These calculated values have been blurred a little, so none is exact

At the approximate HSE06 hybrid DFT level, C migration by the interstitial mechanism in In2O3 (Ia-3) (bixbyite, charge +4) shows a migration barrier (in all three dimensions) of 1.31 eV.

At the approximate r2SCAN meta-GGA level, interstitial Cl (Cl(i)) diffusion in fluorite-type calcium difluoride (1+ charge state) shows a migration barrier (in all three dimensions) of 1.14 eV.

At the approximate r2SCAN meta-GGA level, Ag migration by the interstitial mechanism in BN (F-43m) (zinc-blende, charge +1) shows a migration barrier (in all three dimensions) of 1.43 eV.

According to approximate HSE06 hybrid DFT, Sb migration by the interstitial mechanism in ZrO2 (P21/c) (monoclinic, charge -1) has a migration barrier (within the (1 0 0) plane) of 1.58 eV.

According to approximate r2SCAN meta-GGA, Zn migration by the interstitial mechanism in MgO (Fm-3m) (rock-salt, charge 0) has a migration barrier (in all three dimensions) of 1.55 eV.

According to approximate r2SCAN meta-GGA, interstitial Ru (Ru(i)) diffusion in wurtzite zinc monoxide (2+ charge state) (remark: At the highest saddle the closed shell isn't the lowest electronic state; If the spin changes on the way, to 4 unpaired electrons, the barrier in r2SCAN in the smaller cell could be as low as 1.13 eV; If the spin changes on the way, to 2 unpaired electrons, the barrier in r2SCAN could be as low as 1.01 eV; If the spin changes on the way, to 2 unpaired electrons, the barrier in HSE06 could be as low as 1.35 eV) has a migration barrier (within the (0 0 1) plane) of 1.71 eV.

At the approximate HSE06 hybrid DFT level, interstitial Au (Au(i)) diffusion in monoclinic hafnium dioxide (3+ charge state) shows a migration barrier (in all three dimensions) of 3.8 eV.

According to approximate r2SCAN meta-GGA, migration of the Bi(Ge)–Va(Ge) pair in diamond-cubic germanium (2- charge state, unpaired electrons: 1) (remark: At the lowest form or the saddle a carrier is only weakly bound, and spreads over much of the supercell; The program warned of excitonic_instability at the lowest form or on the highest hop, so an electronic state may not be the lowest) has a migration barrier (in all three dimensions) of 1.68 eV.

According to approximate r2SCAN meta-GGA, interstitial Si (Si(i)) diffusion in α-quartz germanium oxide (4+ charge state) (remark: The lowest form's or the saddle's largest moves, in the smaller cell and then in HSE06, add up to over 0.8 Å, so HSE06's value is less sure) has a migration barrier (along [0 0 1]) of 0.94 eV.

At the approximate r2SCAN meta-GGA level, migration of the In(B)–Va(B) pair in zinc-blende boron monoarsenide (3- charge state) (remark: The r2SCAN search in 216 sites also met a path whose top is at only about 3.4 eV) shows a migration barrier (in all three dimensions) of 4.16 eV.

At the approximate r2SCAN meta-GGA level, migration of the Y(Ga)–Va(Ga) pair in zinc-blende gallium monoarsenide (3- charge state) shows a migration barrier (in all three dimensions) of 2.23 eV.

At the approximate r2SCAN meta-GGA level, Ni migration by the interstitial mechanism in WS2 (P63/mmc) (bulk 2H, charge 0) shows a migration barrier (within the (0 0 1) plane) of 1.43 eV.

At the approximate r2SCAN meta-GGA level, interstitial Ti (Ti(i)) diffusion in wurtzite gallium mononitride (2+ charge state, unpaired electrons: 2) (remark: If the spin changes on the way, to 0 unpaired electrons, the barrier in r2SCAN could be as low as 1.26 eV; If the spin changes on the way, to 0 unpaired electrons, the barrier in HSE06 could be as low as 1.52 eV) shows a migration barrier (within the (0 0 1) plane) of 2.31 eV.

At the approximate HSE06 hybrid DFT level, interstitial As (As(i)) diffusion in β-trisilicon tetranitride (1+ charge state) shows a migration barrier (along [0 0 1]) of 0.27 eV.

According to approximate r2SCAN meta-GGA, interstitial Zn (Zn(i)) diffusion in β-gallia (2+ charge state) has a migration barrier (along [0 1 0]) of 0.59 eV.

According to approximate r2SCAN meta-GGA, Cr migration by the interstitial mechanism in ZnSe (F-43m) (zinc-blende, charge +1, unpaired electrons: 5) has a migration barrier (in all three dimensions) of 0.38 eV.